Surrogate-model predictions

Q: What does surrogate DFT-HSE06 give for N$_{O}$-Ca$_{Ti}$ in rutile TiO$_{2}$ (remark: shallow levels aren't counted)?
A: The transition level above valence band (+3/+2) is 1.6 eV.

Q: What does ML-DFT-HSE06 give for S$_{C}$-Ge$_{C}$ in 4H-SiC?
A: The binding energy (positive if they attract) (Ge_C(0) + S_C(0) → Ge_C–S_C(0)) is -0.09 eV.